A fitted model's guesses for known or invented materials (not first-principles results)

[ML-r²SCAN] TiAl3/AlAs(001) metal-semiconductor junction: areal energy density of the interface = 1.1 J/m^2
[ML-r²SCAN] Hf2Ga/H-terminated diamond(100) metal-semiconductor junction: areal energy density of the interface = 1.9 J/m^2
[ML-r²SCAN] V3Pt/CdS(000-1) metal-semiconductor junction: areal energy density of the interface = 0.5 J/m^2
[ML-r²SCAN] MgY/AlP(110) metal-semiconductor junction: areal energy density of the interface = -1.0 J/m^2
[ML-r²SCAN] YPt2 on 4H-SiC(000-1): areal energy density of the interface = 1.1 J/m^2
[ML-r²SCAN] HfSi/InAlAs2(001) metal-semiconductor junction: areal energy density of the interface = 0.9 J/m^2
[ML-r²SCAN] Y2C/InGaP2(001) metal-semiconductor junction: areal energy density of the interface = -2.1 J/m^2
[ML-r²SCAN] V3Si/SiGe(100) metal-semiconductor junction: areal energy density of the interface = 1.1 J/m^2